Q: What does ML-r²SCAN give for a neutral V_P center in monoclinic O12 P4 Zr1 (C2) (P-rich)?
A: The formation enthalpy is 11.31 eV.

Q: What does ML-r²SCAN give for a neutral V_Ti center in orthorhombic Co1 Ti5 (Cmcm) (Ti-rich)?
A: The formation enthalpy is 1.88 eV.

Q: What does ML-r²SCAN give for a neutral V_Nb center in hexagonal niobium diboride (NbB2) (P6_3/mmc) (Nb-rich)?
A: The formation enthalpy is 2.14 eV.

Task: estimate the ML-r²SCAN result for a neutral V_Ge center in monoclinic Ge2 Nb2 Zr1 (C2/m) (Ge-rich).
Answer: formation enthalpy 3.22 eV

Task: estimate the ML-r²SCAN result for a neutral V_F center in orthorhombic Al1 F5 Ra1 (P2_12_12_1) (F-rich).
Answer: formation enthalpy 6.77 eV

Q: What does ML-r²SCAN give for a neutral V_Sr center in trigonal Cu6 Ga1 Sr2 (P-3m1) (Sr-rich)?
A: The formation enthalpy is 1.81 eV.

Task: estimate the ML-r²SCAN result for a neutral V_O center in monoclinic Ga6 Mn1 O12 Sb3 Sc2 (C2/m) (O-rich).
Answer: formation enthalpy 4.19 eV

Q: What does ML-r²SCAN give for a neutral V_C center in triclinic C9H12O4 (P-1) (C-rich)?
A: The formation enthalpy is 0.29 eV.

Q: What does ML-r²SCAN give for a neutral V_Mo center in orthorhombic Mo1 Si1 Zr1 (Pnma) (Mo-rich)?
A: The formation enthalpy is 2.61 eV.

Task: estimate the ML-r²SCAN result for a neutral N vacancy in NiTi7N8 (P4/mmm) (N-rich).
Answer: formation enthalpy 1.41 eV

Task: estimate the ML-r²SCAN result for a neutral Tl vacancy in TlCeMo2O8 (I-4) (Tl-rich).
Answer: formation enthalpy 0.70 eV

Task: estimate the ML-r²SCAN result for a neutral V_Te center in monoclinic Cd2 Mg1 Te3 (Cc) (Te-rich).
Answer: formation enthalpy 2.98 eV

Q: What does ML-r2SCAN+rVV10 give for a neutral V_Cd center in orthorhombic Au28 Cd7 K14 S29 (Ibam) (Cd-rich)?
A: The formation enthalpy is 2.21 eV.

Task: estimate the ML-r²SCAN result for a neutral V_Fe center in tetragonal Fe1 La2 N1 Pt1 (P4/mmm) (Fe-rich).
Answer: formation enthalpy 0.99 eV

Q: What does ML-r2SCAN+rVV10 give for a neutral Sn vacancy in Cu5Sn6Sb2 (R-3m) (Sn-rich)?
A: The formation enthalpy is 0.57 eV.

Task: estimate the ML-r²SCAN result for a neutral V_C center in orthorhombic B2 C2 Sr1 (Cmce) (C-rich).
Answer: formation enthalpy 3.57 eV

Q: What does ML-r²SCAN give for a neutral V_Li center in trigonal Li4 P2 S1 Zn2 (P-3m1) (Li-rich)?
A: The formation enthalpy is 2.11 eV.

Task: estimate the ML-r²SCAN result for a neutral N vacancy in C3N (Cmmm) (N-rich).
Answer: formation enthalpy 2.81 eV

Q: What does ML-r²SCAN give for a neutral N vacancy in V10Ga6N (P-31m) (N-rich)?
A: The formation enthalpy is 3.64 eV.

Task: estimate the ML-r²SCAN result for a neutral V_Sr center in tetragonal Rh2 S2 Sr1 (I4/mmm) (Sr-rich).
Answer: formation enthalpy 3.79 eV

Task: estimate the ML-r²SCAN result for a neutral V_Na center in cubic Bi1 Na3 Se4 (I-43m) (Na-rich).
Answer: formation enthalpy 2.99 eV

Q: What does ML-r²SCAN give for a neutral S vacancy in NiAl31S48 (R3) (S-rich)?
A: The formation enthalpy is 0.73 eV.

Q: What does ML-r²SCAN give for a neutral V_Sr center in trigonal Ag1 Ga3 Mn4 Sr2 (P-3m1) (Sr-rich)?
A: The formation enthalpy is 2.64 eV.

Task: estimate the ML-r²SCAN result for a neutral O vacancy in LaGaZrO5 (C2/c) (O-rich).
Answer: formation enthalpy 4.92 eV